| Formula | Symmetry | Method | Remark | Estimated VBM–CBM gap [eV] |
|---|---|---|---|---|
| H2 O6 Sn1 V1 | #146 | ML-r2SCAN+U | - | 1.2 |
| Mo1 Sn1 | #129 | ML-DFT (r2SCAN) | - | 0.0 |
| Co4 Ni1 Pt3 | #107 | ML-DFT (r2SCAN) | - | 0.0 |
| In2 Mo1 O6 | #150 | ML-DFT (r2SCAN) | - | 2.4 |
| TaIr3In2 | P4/mmm | ML-DFT (r2SCAN) | - | 0.0 |
| Ag1 As4 La2 Zn3 | #115 | ML-DFT (r2SCAN) | - | 0.0 |
| Er1 In1 Pt1 | #189 | ML-DFT (r2SCAN) | 4f levels left out | 0.0 |
| Ca4 Hf3 O10 | #51 | ML-DFT (r2SCAN) | - | 4.4 |